A Teᵢ center in cubic Sr₃CaO₄ (Pm3̄m) was studied in an ML model of the study of a defect (r2SCAN, against HSE06's band edges) (remark: further charges may be stable), where its energy of formation of the defect with the Fermi energy at the gap centre, in the growth limit that favours it equals 5.9 eV. Within ML-r2SCAN+rVV10 with HSE06 band edges, NaTaO₃(010) (orthorhombic perovskite type) covered by Ag(001) is found to have a Schottky barrier Φn of 0.6 eV. Within ML-r2SCAN+rVV10, the (110) surface of LiCuB3N3I2 (P2) is found to have a surface energy per unit area of 0.7 J/m2. Within ML-r2SCAN+rVV10, triclinic Pr₃PBr₅ (P1̄) is found to have an E_form of -2.0 eV/atom. Within ML-r2SCAN with hybrid band edges, an a-Ti₀.₆Mg₀.₄O₁.₆/1L WSe₂ gate stack (remark: a learned potential made the glass; this method failed a lab check) is found to have a CBM of the insulator relative to the semiconductor of 0.7 eV. Within ML-r2SCAN meta-GGA, TiIr₃ in contact with N-terminated diamond(110) is found to have a specific interface energy γi of 5.1 J/m2. Within ML-r2SCAN+rVV10 with HSE06 band edges, cubic ZrOS(110)/tetragonal CuInS₂(110) is found to have a VBM of the film relative to the substrate of -1.4 eV. amorphous Hf91Ba9 oxide was studied in ML-r2SCAN+rVV10 (remark: a learned potential made the glass), where its Young's modulus equals 131 GPa.